Surrogate-model predictions

P-3m1 lanthanum oxysulfide (01-11) covered by Fm-3m platinum(100); ML-estimated r²SCAN+rVV10 (remark: this method failed a lab check: work of separation); work per unit area to separate the interface into two free surfaces: 1.62 J/m2
P6<sub>3</sub>/mmc dihafnium sulfide (0001) covered by Fm-3m Co<sub>2</sub>FeAl(111); ML-estimated r²SCAN+rVV10; work per unit area to separate the interface into two free surfaces: 4.58 J/m2
P4/mbm Ta3B2(110) on Pm-3m LaMg(100); ML-estimated r²SCAN+rVV10; work per unit area to separate the interface into two free surfaces: 2.95 J/m2
Pm-3m MgAg(110) on P-6m2 NbN(10-11); ML-estimated r²SCAN+rVV10; work per unit area to separate the interface into two free surfaces: 2.53 J/m2
P6<sub>3</sub>/mmc cadmium(10-10) covered by Cmcm titanium disilicide (001); ML-estimated r²SCAN+rVV10; work per unit area to separate the interface into two free surfaces: 1.51 J/m2
I4/mmm zirconium dihydride (112) covered by P6<sub>2</sub>22 tantalum digermanide (10-11); ML-estimated r²SCAN+rVV10; work per unit area to separate the interface into two free surfaces: 2.48 J/m2
Fm-3m LaH2(111) on P42/nmc HfO2(100); ML-estimated r²SCAN+rVV10 (remark: this method failed a lab check: work of separation); work per unit area to separate the interface into two free surfaces: 1.64 J/m2
I4<sub>1</sub>/amd zirconium silicate (100) covered by Fm-3m cobalt disilicide (110); ML-estimated r²SCAN+rVV10 (remark: this method failed a lab check: work of separation); work per unit area to separate the interface into two free surfaces: 1.03 J/m2
MoN-terminated molybdenum mononitride (11−20) (δ-MoN type)–Al<sub>3</sub>Sc(111) interface; ML-estimated r²SCAN+rVV10 (remark: this method has passed no lab check, and failed one on pairs that react); reversible work per unit area to separate the interface into two free surfaces: 3.51 J/m2
R-3m KPrS<sub>2</sub>(10-14) covered by F-43m TiPtSn(100); ML-estimated r²SCAN+rVV10; work per unit area to separate the interface into two free surfaces: 1.08 J/m2
Pnma IrGe(011) covered by P6<sub>3</sub>/mmc hafnium(0001); ML-estimated r²SCAN+rVV10; work per unit area to separate the interface into two free surfaces: 4.29 J/m2
I-42d copper indium telluride (110) covered by P-62m Pd<sub>2</sub>Ge(11-21); ML-estimated r²SCAN+rVV10 (remark: this method failed a lab check: work of separation); work per unit area to separate the interface into two free surfaces: 1.21 J/m2
Cmcm vanadium monoboride (001) covered by P6<sub>3</sub>/mmc thulium(0001); ML-estimated r²SCAN+rVV10; work per unit area to separate the interface into two free surfaces: 3.91 J/m2
R-3m CuRhO<sub>2</sub>(01-12) covered by C2/c bismuth dioxide (11-1); ML-estimated r²SCAN+rVV10; work per unit area to separate the interface into two free surfaces: 1.59 J/m2
F-43m aluminum antimonide (111)A covered by Pm-3m VTc(111); ML-estimated r²SCAN+rVV10 (remark: this method failed a lab check: work of separation); work per unit area to separate the interface into two free surfaces: 3.75 J/m2
P4/nmm SmSF(001) covered by Pm-3m TmMg(100); ML-estimated r²SCAN+rVV10 (remark: this method failed a lab check: work of separation); work per unit area to separate the interface into two free surfaces: 2.41 J/m2
I4/mcm ditantalum silicide (101) covered by Fm-3m vanadium nitride (100); ML-estimated r²SCAN+rVV10; work per unit area to separate the interface into two free surfaces: 2.53 J/m2
I-42m copper tungsten sulfide (001) covered by Fm-3m zirconium carbide (100); ML-estimated r²SCAN+rVV10 (remark: this method failed a lab check: work of separation); work per unit area to separate the interface into two free surfaces: 0.45 J/m2
I-42m Zr3GeO8(101) on Pmn21 Ag3PS4(100); ML-estimated r²SCAN+rVV10; work per unit area to separate the interface into two free surfaces: 0.94 J/m2
R-3 zinc metatitanate (0001) covered by Pmmn Ag<sub>3</sub>Sn(100); ML-estimated r²SCAN+rVV10 (remark: this method failed a lab check: work of separation); work per unit area to separate the interface into two free surfaces: 0.89 J/m2
P-6m2 TaN(10-11) on I4/m Zr5Te4(110); ML-estimated r²SCAN+rVV10; work per unit area to separate the interface into two free surfaces: 2.45 J/m2
Cmcm ZrSi(010) on Pnma Ni2Si(001); ML-estimated r²SCAN+rVV10; work per unit area to separate the interface into two free surfaces: 3.24 J/m2
P4<sub>2</sub>/mnm tantalum dioxide (101) covered by P6<sub>3</sub>/mmc hafnium(0001); ML-estimated r²SCAN+rVV10; work per unit area to separate the interface into two free surfaces: 3.55 J/m2
C2/m magnesium molybdate (110) covered by Cmcm dysprosium chloride (010); ML-estimated r²SCAN+rVV10; work per unit area to separate the interface into two free surfaces: 0.23 J/m2